Rough figures, taken from calculations and perturbed at random

With approximate hybrid DFT (HSE06), we obtain for La on Hf's site next to Ta on Hf's site in HfO2 (Pca21) (remark: some electrons of La_Hf–Ta_Hf(-4) may be the host's own; La_Hf–Ta_Hf(-4) may not be converged; some electrons of Ta_Hf(-3) may be the host's own) a pair binding energy for La(Hf)^{-} + Ta(Hf)^{3-} ⇌ (La(Hf)-Ta(Hf))^{4-} (positive means attraction) of 0.1 eV.